Estimated by a model fitted to DFT

W2C(010) with an YSi(010) overlayer was studied in surrogate r²SCAN+rVV10, where its work of interfacial separation equals 2.97 J/m². Within surrogate r²SCAN+rVV10, FeAl6(100) with a SrGa4(103) overlayer is found to have a work of interfacial separation of 1.51 J/m². SrGeTeO6(11-20) with a Ti2AlN(0001) overlayer was studied in surrogate r²SCAN+rVV10 (remark: this method failed a lab check: work of separation), where its work of interfacial separation equals 5.49 J/m². HfGeTe4(010) with a CeO2(110) overlayer was studied in surrogate r²SCAN+rVV10, where its work of interfacial separation equals 0.4 J/m². TaB(010) with a ZrW2(110) overlayer was studied in surrogate r²SCAN+rVV10, where its work of interfacial separation equals 5.65 J/m². GaPO4(0001) with a TiSe2(0001) overlayer was studied in surrogate r²SCAN+rVV10 (remark: this method failed a lab check: work of separation), where its work of interfacial separation equals 0.23 J/m². Within surrogate r²SCAN+rVV10, Co2B(211) with an In(101) overlayer is found to have a work of interfacial separation of 2.41 J/m². Within surrogate r²SCAN+rVV10, Pm-3m NdHg(110) on P-3m1 PtSe2(0001) is found to have a work of interfacial separation of 1.52 J/m². Within surrogate r²SCAN+rVV10, HfIr3(110) with a ThSe(100) overlayer is found to have a work of interfacial separation of 3.59 J/m². Ir(110) with a Cr3C(011) overlayer was studied in surrogate r²SCAN+rVV10, where its work of interfacial separation equals 5.99 J/m². Ti2GaC(0001) with a body-centered cubic W(110) overlayer was studied in surrogate r²SCAN+rVV10, where its work of interfacial separation equals 5.17 J/m². Within surrogate r²SCAN+rVV10, Pb3O4(100) with an YB6(110) overlayer (remark: this method failed a lab check: work of separation) is found to have a work of interfacial separation of 2.6 J/m². Pm-3m SrHg(110) on F-43m ScPtSb(110) was studied in surrogate r²SCAN+rVV10 (remark: this method failed a lab check: work of separation), where its work of interfacial separation equals 1.6 J/m². P42/n Nb3Si(100) on Pm-3n Mo3Ga(100) was studied in surrogate r²SCAN+rVV10, where its work of interfacial separation equals 5.42 J/m². Within surrogate r²SCAN+rVV10, Pnma TiSi(110) on P4/nmm TmOI(001) (remark: this method failed a lab check: work of separation) is found to have a work of interfacial separation of 0.39 J/m². Pnma PtSi(011) on I4/m Ti5Te4(110) was studied in surrogate r²SCAN+rVV10, where its work of interfacial separation equals 1.09 J/m². P6/mmm ThNi2(0001) on Im-3m Mo(110) was studied in surrogate r²SCAN+rVV10, where its work of interfacial separation equals 4.62 J/m². Tl(0001) bonded to Sn-ended Zr2SnC(0001) (211 MAX type) was studied in surrogate r²SCAN+rVV10 (remark: this method has passed no lab check, and failed one on pairs that react), where its work of separation (WoS) equals 1.37 J/m². P63/mmc Hf2S(0001) on Fm-3m LiF(100) was studied in surrogate r²SCAN+rVV10 (remark: this method failed a lab check: work of separation), where its work of interfacial separation equals 0.58 J/m². ScPt3(110) with a TiSe(10-10) overlayer was studied in surrogate r²SCAN+rVV10, where its work of interfacial separation equals 2.74 J/m². Within surrogate r²SCAN+rVV10, Au(111) with a PdSi(111) overlayer is found to have a work of interfacial separation of 2.32 J/m². CdTe(110) with a FeCo(110) overlayer was studied in surrogate r²SCAN+rVV10 (remark: this method failed a lab check: work of separation), where its work of interfacial separation equals 1.47 J/m². Within surrogate r²SCAN+rVV10, Nd2O2Se(01-11) with a Ni(110) overlayer (remark: this method failed a lab check: work of separation) is found to have a work of interfacial separation of 1.77 J/m². Cmmm Nb5B6(010) on Pnma Ni2Si(100) was studied in surrogate r²SCAN+rVV10, where its work of interfacial separation equals 5.1 J/m². Sn(110) with an IrSi(011) overlayer was studied in surrogate r²SCAN+rVV10, where its work of interfacial separation equals 1.83 J/m². Within surrogate r²SCAN+rVV10, TaIr3(111) with a HoTl(111) overlayer is found to have a work of interfacial separation of 3.52 J/m². monoclinic BiVO4(010) with a VH2(111) overlayer was studied in surrogate r²SCAN+rVV10 (remark: this method failed a lab check: work of separation), where its work of interfacial separation equals 1.4 J/m². Within surrogate r²SCAN+rVV10, ScAl3(111) with a CoSi2(111) overlayer is found to have a work of interfacial separation of 2.64 J/m². Within surrogate r²SCAN+rVV10, Ba2ZnN2(101) with a CaS(100) overlayer is found to have a work of interfacial separation of 0.49 J/m². Within surrogate r²SCAN+rVV10, TaNi2(001) with a PtIn2(111) overlayer is found to have a work of interfacial separation of 2.68 J/m². Within surrogate r²SCAN+rVV10, BaMg2P2(0001) with a GaO2H(100) overlayer is found to have a work of interfacial separation of 0.72 J/m². TaN(10-11) [P-62m] with a HfW2(110) overlayer was studied in surrogate r²SCAN+rVV10, where its work of interfacial separation equals 4.13 J/m².